Machine-learning estimates, not calculations

Compound  Functional  Remark  Ideal work of separation [J m⁻²]
hexagonal LaZn5(11-21)/fcc Al(111) junction  ML-r2SCAN+rVV10  -  2
Cm InGa3N4(010) [wurtzite (11-20)] on P63mc InN(10-10)  ML-r2SCAN+rVV10  -  1.9
monoclinic Pd5B2(100)/hexagonal MoS2(0001) junction  ML-r2SCAN+rVV10  this method failed a lab check: work of separation  1.3
Fm-3m NaI(110) on F-43m GaN(110)  ML-r2SCAN+rVV10  -  0.7
monoclinic SrNb2O6(010)/half-Heusler TmNiSb(110) junction  ML-r2SCAN+rVV10  -  1.3
tetragonal Mo5Si3(101)/orthorhombic Si2N2O(100) junction  ML-r2SCAN+rVV10  this method failed a lab check: work of separation  3.1
orthorhombic CrSBr(001)/orthorhombic Ba2ZnSb2(010) junction  ML-r2SCAN+rVV10  -  0.4
cubic Fe(100)/cubic ZnGa2O4(110) junction  ML-r2SCAN+rVV10  this method failed a lab check: work of separation  1.8
hexagonal NiSb(10-11)/orthorhombic TiGe2(111) junction  ML-r2SCAN+rVV10  -  2.2
cubic Nb3Al2C(110)/C15 ScNi2(100) junction  ML-r2SCAN+rVV10  -  4.1
Pnnm CuSe2(010) on Pna21 CdP2(100)  ML-r2SCAN+rVV10  this method failed a lab check: work of separation  0.7
Fdd2 Y3Ge5(010) on C2/m TaAs2(10-1)  ML-r2SCAN+rVV10  -  1.5
Rh(111)/Ta3N5(011)  ML-r2SCAN+rVV10  this method failed its lab check  2.1
P-6m2 WN(0001) on P21/m MoTe2(001)  ML-r2SCAN+rVV10  -  1.6
rhombohedral As(0001)/monoclinic NbSb2(10-1) junction  ML-r2SCAN+rVV10  -  0.5
cubic DyH2(111)/half-Heusler YPtSb(110) junction  ML-r2SCAN+rVV10  this method failed a lab check: work of separation  1.7
AgMg(110) on SrMoO4(001) (scheelite structure)  ML-r2SCAN+rVV10  this method failed a lab check: a work of adhesion's change between two substrates  0.7
cubic RhSi(100)/cubic OsSi(100) junction  ML-r2SCAN+rVV10  this method failed a lab check: work of separation  4.1
cubic TbHg(110)/hexagonal AlB2(10-11) junction  ML-r2SCAN+rVV10  -  2.4
tetragonal W5Si3(110)/tetragonal CaMoO4(112) junction  ML-r2SCAN+rVV10  this method failed a lab check: work of separation  1.3
hexagonal LiPd(0001)/hexagonal K3Sb(0001) junction  ML-r2SCAN+rVV10  this method failed a lab check: work of separation  0.8
CsCl-type PrCd(110)/scheelite-type CaZnF4(001) junction  ML-r2SCAN+rVV10  this method failed a lab check: work of separation  1.3
α-Pt2Si(101)/InSe(0001) [P63/mmc] junction  ML-r2SCAN+rVV10  this method failed a lab check: work of separation  1
Al(111)/KBr(001)  ML-r2SCAN+rVV10  this method failed a lab check: a work of adhesion's change between two substrates  0.3